Crystal & Symmetry & Case & Theory & Ionization potential [eV] \\
\hline
CaAl4O7 & C2/c & (110) surface, from the bulk band edges & ML-r²SCAN & 6.34 \\
La$_{2}$C$_{3}$N$_{6}$ (10-14) & No. 167 & from the bulk band edges & ML-r²SCAN & 6.11 \\